Machine-learning estimates, not calculations

Within estimated r2SCAN+rVV10, the Co(0001)–CrB-type VB(101) interface (remark: this method has passed no lab check, and failed one on pairs that react) is found to have an interfacial cleavage energy of 4.25 J/m^2.
Cmcm ScSi(010) on P4/mmm CoPt(101) was studied in estimated r2SCAN+rVV10, where its work of separation (WoS) equals 3.04 J/m^2.
the loellingite FeAs2(010)/palmierite-type Ba3V2O8(0001) interface was studied in estimated r2SCAN+rVV10, where its work of separation (WoS) equals 0.37 J/m^2.
the tetragonal Ti2N(110)/orthorhombic TlF3(010) interface was studied in estimated r2SCAN+rVV10 (remark: this method failed a lab check: work of separation), where its work of separation (WoS) equals 7.58 J/m^2.
Within estimated r2SCAN+rVV10, the tetragonal Ta2Se(001)/cubic NbO(100) interface is found to have a work of separation (WoS) of 1.38 J/m^2.
the orthorhombic IrSi(101)/rhombohedral Y2C(10-14) interface was studied in estimated r2SCAN+rVV10, where its work of separation (WoS) equals 2.81 J/m^2.
Within estimated r2SCAN+rVV10, the cubic TiW(110) [bcc (110)]/W5Si3-type V5Si3(110) interface is found to have a work of separation (WoS) of 4.93 J/m^2.
the rhombohedral Zr3O(10-11)/kesterite-type Cu2ZnSnS4(100) interface was studied in estimated r2SCAN+rVV10 (remark: this method failed a lab check: work of separation), where its work of separation (WoS) equals 3.48 J/m^2.